Values estimated by a neural network

compound; symmetry; system; method; result
C5H4ClNO2; P21/c; at 300 K; ML-r2SCAN+U; isotope-pure lattice thermal conductivity (LTC) 1.64 W/mK
GdZr2BiO7; No. 12; -; ML-r²SCAN; average LTC at 300 K excluding isotope scattering, from r2SCAN Boltzmann transport calculations 1.68 W/mK
C13H17N3OS; No. 2; at 300 K; ML-r2SCAN+U; isotope-pure lattice thermal conductivity (LTC) 1.49 W/mK
MgAu2SnS4; P2; -; ML-r²SCAN; average LTC at 300 K excluding isotope scattering, from r2SCAN Boltzmann transport calculations 3.3 W/mK
BaO; C2/m; at 300 K; ML-r2SCAN+rVV10; isotope-pure lattice thermal conductivity (LTC) 2.60 W/mK
Ga2GeS; No. 122; at 300 K; ML-r²SCAN; isotope-pure lattice thermal conductivity (LTC) 10.2 W/mK
ThHfO4; No. 141; temperature: 300; ML-r²SCAN; average LTC at 300 K excluding isotope scattering, from r2SCAN Boltzmann transport calculations 11.5 W/mK
Ba2NiSeO6; No. 166; at 300 K; ML-r2SCAN+U+rVV10; isotope-pure lattice thermal conductivity (LTC) 4.2 W/mK
LaNiW2O8; R3; -; ML-r²SCAN; average LTC at 300 K excluding isotope scattering, from r2SCAN Boltzmann transport calculations 2.56 W/mK
YAl4InSe8; No. 60; -; ML-r2SCAN+rVV10; average LTC at 300 K excluding isotope scattering, from r2SCAN Boltzmann transport calculations 0.71 W/mK
Cd3InRhO6; R-3c; at 300 K; ML-r²SCAN; isotope-pure lattice thermal conductivity (LTC) 5.3 W/mK
Sc2GeO5; No. 38; at 300 K; ML-r²SCAN; isotope-pure lattice thermal conductivity (LTC) 11.8 W/mK
NiIn2O4 spinel; -; -; ML-r²SCAN; average LTC at 300 K excluding isotope scattering, from r2SCAN Boltzmann transport calculations 21.3 W/mK
KLiZn3O4; Cm; -; ML-r²SCAN; average LTC at 300 K excluding isotope scattering, from r2SCAN Boltzmann transport calculations 4.1 W/mK
double perovskite Ca2InSbO6; -; at 300 K; ML-r²SCAN; isotope-pure lattice thermal conductivity (LTC) 5.1 W/mK
K2CuAlAs2; No. 72; at 300 K; ML-r2SCAN+rVV10; isotope-pure lattice thermal conductivity (LTC) 2.18 W/mK
SiP2O7NH3; P3; at 300 K; ML-r2SCAN+rVV10; isotope-pure lattice thermal conductivity (LTC) 6.2 W/mK
SrGaS3; No. 5; at 300 K; ML-r2SCAN+rVV10; isotope-pure lattice thermal conductivity (LTC) 1.32 W/mK
Hf2Ti2CdIn2O12; Pmmm; -; ML-r²SCAN; average LTC at 300 K excluding isotope scattering, from r2SCAN Boltzmann transport calculations 2.90 W/mK
CuRhSe2; No. 166; at 300 K; ML-r2SCAN+rVV10; isotope-pure lattice thermal conductivity (LTC) 14.0 W/mK
Cs2PbSi; P-42c; -; ML-r²SCAN; average LTC at 300 K excluding isotope scattering, from r2SCAN Boltzmann transport calculations 0.245 W/mK
Ba3PbSe4; No. 221; temperature: 300; ML-r2SCAN+rVV10; average LTC at 300 K excluding isotope scattering, from r2SCAN Boltzmann transport calculations 2.31 W/mK
Ba6ThO8; No. 225; temperature: 300; ML-r²SCAN; average LTC at 300 K excluding isotope scattering, from r2SCAN Boltzmann transport calculations 1.55 W/mK
ordered Sr0.5Ca0.5SnS2; No. 10; at 300 K; ML-r2SCAN+rVV10; isotope-pure lattice thermal conductivity (LTC) 1.54 W/mK
AuNbF6; No. 148; at 300 K; ML-r2SCAN+U; isotope-pure lattice thermal conductivity (LTC) 0.71 W/mK
Cs4Ca3Cl10; No. 139; at 300 K; ML-r2SCAN+U+rVV10; isotope-pure lattice thermal conductivity (LTC) 0.63 W/mK
ordered MnAsSe0.5S1.5; No. 5; -; ML-r2SCAN+rVV10; average LTC at 300 K excluding isotope scattering, from r2SCAN Boltzmann transport calculations 3.07 W/mK
CaMg2S3; I-4m2; temperature: 300; ML-r2SCAN+rVV10; average LTC at 300 K excluding isotope scattering, from r2SCAN Boltzmann transport calculations 10.2 W/mK
ordered Mg6Si1.5Sn1.5As8; No. 12; -; ML-r2SCAN+rVV10; average LTC at 300 K excluding isotope scattering, from r2SCAN Boltzmann transport calculations 1.44 W/mK
K2SbO2(PO4); P-1; at 300 K; ML-r²SCAN; isotope-pure lattice thermal conductivity (LTC) 1.06 W/mK
Ba2CrN3; P-1; at 300 K; ML-r²SCAN; isotope-pure lattice thermal conductivity (LTC) 3.4 W/mK
Cs3SbO4; No. 173; at 300 K; ML-r²SCAN; isotope-pure lattice thermal conductivity (LTC) 0.54 W/mK